Tl(0001)/TiO2-terminated BaTiO₃(001) interface
functional: ML-r2SCAN+rVV10
remark: this method failed a lab check
work of separation W_sep: 0.7 J m⁻²